Machine-learning estimates, not calculations

## Al(001) on MgF2(100) (rutile structure)
ML-r²SCAN+rVV10 results
remark: this method failed a lab check: a work of adhesion's change between two substrates
work of separation: 0.22 J/m²

## cubic Rh(110)/TiO₂(101) (P4₂/mnm) junction
ML-r²SCAN+rVV10 results
remark: this method failed a lab check: work of separation
work of separation: 1.87 J/m²

## Be(0001) on Ta-ended Ta2N(0001) (ε-Fe2N structure)
ML-r²SCAN+rVV10 results
remark: this method has passed no lab check, and failed one on pairs that react
work of separation: 4.69 J/m²

## cubic BAs(110)/cubic K₂SnCl₆(110) junction
ML-r²SCAN+rVV10 results
work of separation: 0.46 J/m²

## RuAl(110)–FeB-type TiSi(001) interface
ML-r²SCAN+rVV10 results
remark: this method has passed no lab check, and failed one on pairs that react
work of separation: 3.8 J/m²

## hexagonal NbB₂(101̄1)/hexagonal ZrNi₃(101̄0) junction
ML-r²SCAN+rVV10 results
work of separation: 4.24 J/m²

## I-4 Cu2ZnGeTe4(100) on F-43m TiPtGe(100)
ML-r²SCAN+rVV10 results
work of separation: 1.67 J/m²

## Fm-3m SrO(100) on F-43m SiC(110)
ML-r²SCAN+rVV10 results
work of separation: 1.21 J/m²

## cubic TmAu(111)/orthorhombic TaB(010) junction
ML-r²SCAN+rVV10 results
work of separation: 3.51 J/m²

## W(110) (Im3̄m)/hexagonal Ti₃Al(0001) junction
ML-r²SCAN+rVV10 results
work of separation: 5.45 J/m²

## Na(110)–Si-ended 312 MAX-type Ti₃SiC₂(0001) interface
ML-r²SCAN+rVV10 results
remark: this method has passed no lab check, and failed one on pairs that react
work of separation: 1.37 J/m²

## rhombohedral PdCoO₂(0001)/monoclinic V₂O₅(001) junction
ML-r²SCAN+rVV10 results
remark: this method failed a lab check: work of separation
work of separation: 1.45 J/m²

## hexagonal Ti₅Si₃(101̄1)/cubic LaPt₂(110) junction
ML-r²SCAN+rVV10 results
work of separation: 3.65 J/m²

## rhombohedral InSe(0001)/cubic Si(110) junction
ML-r²SCAN+rVV10 results
work of separation: 0.57 J/m²

## rhombohedral Ba₂PCl(0001)/trigonal MgCl₂(0001) junction
ML-r²SCAN+rVV10 results
work of separation: 0.16 J/m²

## cubic YH₂(111)/cubic GaSb(100) junction
ML-r²SCAN+rVV10 results
remark: this method failed a lab check: work of separation
work of separation: 1.25 J/m²

## cubic C(111)/monoclinic PbTi₃O₇(001) junction
ML-r²SCAN+rVV10 results
work of separation: 2.19 J/m²

## P63/mmc Ti2GaN(10-11) on P63/mmc Nb2GaC(0001)
ML-r²SCAN+rVV10 results
work of separation: 4.19 J/m²

## cubic SrF₂(111)/hexagonal CuI(101̄0) junction
ML-r²SCAN+rVV10 results
work of separation: 0.32 J/m²

## cubic HfN(100)/rhombohedral RbLuSe₂(112̄0) junction
ML-r²SCAN+rVV10 results
remark: this method failed a lab check: work of separation
work of separation: 0.78 J/m²

## orthorhombic ScSi(111)/cubic Pd₁₆S₇(110) junction
ML-r²SCAN+rVV10 results
work of separation: 3.28 J/m²

## cubic ZrRu(110)/cubic Pt(100) junction
ML-r²SCAN+rVV10 results
work of separation: 5.61 J/m²

## cubic LaMg(110)/orthorhombic LaRhO₃(100) junction
ML-r²SCAN+rVV10 results
remark: this method failed a lab check: work of separation
work of separation: 4.53 J/m²

## Pnnm In4Te3(010) on F-43m BP(110)
ML-r²SCAN+rVV10 results
work of separation: 0.73 J/m²

## orthorhombic PdGe(011)/rhombohedral NaInSe₂(011̄2) junction
ML-r²SCAN+rVV10 results
remark: this method failed a lab check: work of separation
work of separation: 0.57 J/m²

## P63/mmc CuS(0001) on I-42d CuGaSe2(101)
ML-r²SCAN+rVV10 results
remark: this method failed a lab check: work of separation
work of separation: 0.6 J/m²

## P63/mcm Ti5Si3(10-10) on Fm-3m Cs2TeCl6(110)
ML-r²SCAN+rVV10 results
remark: this method failed a lab check: work of separation
work of separation: 2.74 J/m²

## hexagonal Be(0001)/monoclinic BiScO₃(010) junction
ML-r²SCAN+rVV10 results
remark: this method failed a lab check: work of separation
work of separation: 2.21 J/m²

## hexagonal Ti(101̄0)/hexagonal CuS(0001) junction
ML-r²SCAN+rVV10 results
work of separation: 4.54 J/m²

## Al₃Sc(111)–zircon-type YVO₄(100) interface
ML-r²SCAN+rVV10 results
remark: this method failed a lab check: a work of adhesion's change between two substrates
work of separation: 1.1 J/m²

## P-6m2 WC(11-20) on P-3m1 PtSe2(0001)
ML-r²SCAN+rVV10 results
work of separation: 1.38 J/m²

## orthorhombic NiB(110)/rhombohedral RbLuSe₂(0001) junction
ML-r²SCAN+rVV10 results
remark: this method failed a lab check: work of separation
work of separation: 0.52 J/m²